1. cubic Al7Cu16Zr6 (Fm-3m): ML-r2SCAN bulk modulus B 141 GPa
2. Ga2Nb3HS6 (P-3c1), Nb vacancy: ML-r2SCAN+rVV10 with HSE06 band edges (remark: further charges may be stable) (+1/0) donor level above the valence band 0.07 eV
3. Nb2CI2 (Immm): ML-r2SCAN ρ(300 K) 65 μΩ·cm
4. cubic Cr4GaLiSe8 (F-43m): ML-r2SCAN effective mass of a hole (m*_h) 2.37 m₀
5. hexagonal VNb3Li12S16(0001) surface (P-6): ML-r2SCAN+rVV10 specific surface energy 0.32 J/m²
6. Ba3Y12S2BrO3 (P4mm): ML-r2SCAN+rVV10 predicted E_g 0.00 eV
7. Ru(0001) on top of wurtzite-structured BeO(10−10): ML-r2SCAN+rVV10 with HSE06 band edges E_c − E_F at the interface 5.49 eV
8. monoclinic SrGeP2O8 (C2/c): ML-r2SCAN bulk modulus B 82 GPa